Estimated by a model fitted to DFT

With ML-predicted r2SCAN+rVV10, we obtain for an orthorhombic VB(001)/tetragonal SrGa4(101) junction a work of separation of 3.34 J/m².

Calculations on a hexagonal Zr(0001)/cubic TiRe(100) junction with ML-predicted r2SCAN+rVV10 yield a work of separation of 5.67 J/m².

Calculations on Fm-3m Cu(111) on I4/mcm W2B(101) with ML-predicted r2SCAN+rVV10 yield a work of separation of 3.84 J/m².

With ML-predicted r2SCAN+rVV10, we obtain for a hexagonal ZrTe(10-10)/cubic TiC(100) junction a work of separation of 0.38 J/m².

Calculations on a hexagonal AuSn(10-10)/cubic ZrRh3(100) junction with ML-predicted r2SCAN+rVV10 yield a work of separation of 2.86 J/m².

Calculations on an orthorhombic Ti9Se2(010)/tetragonal Mo5Si3(100) junction with ML-predicted r2SCAN+rVV10 yield a work of separation of 3.21 J/m².

Calculations on a hexagonal Tl(0001)/hexagonal AuSn(10-11) junction with ML-predicted r2SCAN+rVV10 yield a work of separation of 1.23 J/m².

With ML-predicted r2SCAN+rVV10, we obtain for a Mo(110)/rock salt-structured ScN(001) stack (remark: this method failed its lab check) a work of separation of 2.19 J/m².

With ML-predicted r2SCAN+rVV10, we obtain for Pm-3m NiAl(110) on Pbcn Mo2C(010) a work of separation of 3.76 J/m².

Calculations on a rhombohedral Sb(0001)/cubic SrO(100) junction with ML-predicted r2SCAN+rVV10 (remark: this method failed a lab check: work of separation) yield a work of separation of 0.38 J/m².

With ML-predicted r2SCAN+rVV10, we obtain for a Mg(0001)/bismite-structured Bi2O3(010) stack (remark: this method failed a lab check: a work of adhesion's change between two substrates) a work of separation of 0.68 J/m².

With ML-predicted r2SCAN+rVV10, we obtain for a hexagonal Ti2AlN(0001)/orthorhombic AgCuS(001) junction (remark: this method failed a lab check: work of separation) a work of separation of 3.71 J/m².

With ML-predicted r2SCAN+rVV10, we obtain for a Sr(001)/ZrO2(001) (tetragonal zirconia type) stack (remark: this method failed a lab check: a work of adhesion's change between two substrates) a work of separation of 1.17 J/m².

Calculations on a cubic Mo3Si(100)/tetragonal RuO2(110) junction with ML-predicted r2SCAN+rVV10 yield a work of separation of 3.69 J/m².

Calculations on a trigonal GeO2(10-11)/cubic GaSb(110) junction with ML-predicted r2SCAN+rVV10 yield a work of separation of 0.94 J/m².

Calculations on Pm-3n V3Si(110) on Pnma CoB(210) with ML-predicted r2SCAN+rVV10 yield a work of separation of 5.06 J/m².

Calculations on R-3m Ti5Al2C3(0001) on P3121 BeF2(10-10) with ML-predicted r2SCAN+rVV10 (remark: this method failed a lab check: work of separation) yield a work of separation of 1.71 J/m².

Calculations on P-3m1 Mg3Nb6O11(01-12) on Fm-3m SnF3(100) with ML-predicted r2SCAN+rVV10 yield a work of separation of 2.15 J/m².

Calculations on a monoclinic Ni3Sn4(100)/hexagonal Ru(0001) junction with ML-predicted r2SCAN+rVV10 yield a work of separation of 3.17 J/m².

Calculations on P63/mmc VP(10-10) on Pa-3 RuTe2(110) with ML-predicted r2SCAN+rVV10 (remark: this method failed a lab check: work of separation) yield a work of separation of 1.69 J/m².

With ML-predicted r2SCAN+rVV10, we obtain for a cubic LaSn3(100)/cubic Yb(111) junction a work of separation of 2.04 J/m².

With ML-predicted r2SCAN+rVV10, we obtain for Pm-3m PrMg(110) on F-43m BN(110) (remark: this method failed a lab check: work of separation) a work of separation of 1.51 J/m².

With ML-predicted r2SCAN+rVV10, we obtain for an orthorhombic TaIrTe4(001)/cubic Co2MnGa(110) junction a work of separation of 1.16 J/m².

Calculations on P-3m1 CaI2(0001) on F-43m CuCl(110) with ML-predicted r2SCAN+rVV10 yield a work of separation of 0.2 J/m².